# Values estimated by a neural network for real and hypothetical materials (not simulated directly)

We ran an ML model of a learned potential on a-Ge0.12S0.88 and found that its density is 2.15 g/cm³.

We ran ML-r²SCAN on Mn3Al2BPd8Pt3 (Fm-3m, #225) and found that its plasma energy is 3.48 eV.

We ran ML-HSE06 on La2O3 (Pnma) and found that its high-frequency dielectric constant ε∞ is 4.30.

When TiRh2Pt (Fm-3m, #225) is calculated with ML-r²SCAN, the predicted energy gap is 0.00 eV.